Surrogate-model predictions (not first-principles results).

At the ML-HSE06 + SOC level, In0.1875Al0.3125Ga0.5P/GaAs0.0625P0.9375 (substrate: AlP(110)) (remark: this method failed a lab check) shows a conduction band offset E_c(second layer) − E_c(first layer) of 0.29 eV.
At the ML-r2SCAN meta-GGA level, tetragonal Zr12NbTi3 in P4/mmm shows a predicted band gap E_g of 0.00 eV.
According to ML-r2SCAN meta-GGA, Au3Zn on amorphous ZrO2 (remark: a learned potential made the glass; this method failed a lab check) has an EWF of 4.37 eV.
According to ML-r2SCAN meta-GGA, orthorhombic AuPd3Ca in Imma has a bulk modulus of 116 GPa.
At the ML-r²SCAN+U level, monoclinic Fe3MnF10 in C2/m shows a predicted band gap E_g of 0.80 eV.
At the ML model of a learned potential level, melt-quenched amorphous Si18.5Ta9.2Y7.8O49.6N14.8 shows a mass density (ρ) of 4.72 g cm⁻³.
According to ML-r²SCAN with HSE06 band edges, a Cl dopant on a S site in gudmundite (FeSbS) (remark: further charges may be stable) has an ε(0/1−) − E_v of 1.17 eV.
According to ML-r2SCAN meta-GGA, the orthorhombic CuNiY (013) surface in Pmma has a surface formation energy of 1.35 J/m².
At the ML-r²SCAN+rVV10 level, melt-quenched amorphous bismuth-zinc-selenium (70 at.% Bi, 18 at.% Zn and 12 at.% Se) (remark: a learned potential made the glass) shows a mass density (ρ) of 7.49 g cm⁻³.
At the ML-r2SCAN meta-GGA level, orthorhombic RhMnSn in Imma shows a bulk modulus of 125 GPa.
According to ML-r²SCAN+rVV10, a stack of two InTeI monolayers (remark: this method failed a lab check) has a work of separation W_sep of 0.197 J/m².
According to ML-r²SCAN+rVV10, bilayer ScBiTe3 (remark: this method failed a lab check) has a work of separation W_sep of 0.286 J/m².
According to ML-HSE06+D3, Li2SO3 in F222 has an E_f of -1.85 eV/atom.
At the ML-r2SCAN meta-GGA level, monoclinic SnPdCa2Se6 in P21/c shows a bulk modulus of 57 GPa.
At the ML-r²SCAN+U level, LiMg2CoMn2O8 in P43212 shows a bulk modulus of 157 GPa.
According to ML-r2SCAN meta-GGA, amorphous cobalt-silicon-boron (82 at.% Co, 9 at.% Si and 9 at.% B) (remark: a learned potential made the glass) has a mass density (ρ) of 8.25 g cm⁻³.
According to ML-rev-vdW-DF2, rhombohedral RhAl3S6 in R3 has an E_f of -0.96 eV/atom.
According to ML-r²SCAN+rVV10 with HSE06 band edges, a C dopant on a Sb site in orthorhombic AgK2SbS4 in Pnn2 (remark: further charges may be stable) has an ε(0/1−) − E_v of 0.81 eV.
At the ML-r²SCAN+rVV10 with HSE06 band edges level, PtSe2(0001) [P-3m1] on TiO2(101) [P42/nmc] (remark: this method failed a lab check) shows a barrier height Φ_Bn of 0.87 eV.
According to ML-DFT (PBEsol), the (0001) surface of Hf2BeB3 in P-6m2 has a surface formation energy of 3.33 J/m².
According to ML-r2SCAN meta-GGA, rhombohedral Zn7Mg2 in R-3m has a bulk modulus of 76 GPa.
According to ML-r2SCAN meta-GGA, Y3Ge5 on β-Ga2O3(001) has an interface energy per unit area of -2.31 J/m².
According to ML-r2SCAN meta-GGA, trigonal ordered Mg0.6Cd0.2Hg0.2Se in P312 has a κ_L (avg., isotopically pure, 300 K, r2SCAN-BTE) of 2.01 W/mK.
At the ML-G0W0 with spin-orbit coupling level, monoclinic In4Gd2Sr6O15 in P2/c shows a predicted band gap E_g of 3.70 eV.
At the ML-r2SCAN meta-GGA level, rhombohedral In2Co3Te6 in R3 shows a r2SCAN electronic dielectric constant of 14.5.
According to ML-r2SCAN meta-GGA, the monoclinic AcP2 (010) surface in P21/c has an IP of 3.30 eV.
According to ML-r2SCAN meta-GGA, cubic HfZnF6 in Fm-3m has a r2SCAN electronic dielectric constant of 2.08.
According to ML-r²SCAN+rVV10, monolayer WSSe (Se side down) on a HfSiS electrode has an unrelaxed W_sep of 0.30 J/m².
At the ML-r2SCAN meta-GGA level, the tetragonal AlMg2Hf (111) surface in P4/mmm shows a surface formation energy of 1.39 J/m².
At the ML-r²SCAN+rVV10 level, monolayer BiOCl on a ZrTe2 electrode shows an unrelaxed W_sep of 0.21 J/m².
At the ML-r2SCAN meta-GGA level, Nb10FeRh3 in C2/m shows a predicted band gap E_g of 0.00 eV.
According to ML-r²SCAN with HSE06 band edges, the interface between FeAl and Si(001) (remark: this method failed a lab check) has a barrier height Φ_Bn of 0.44 eV.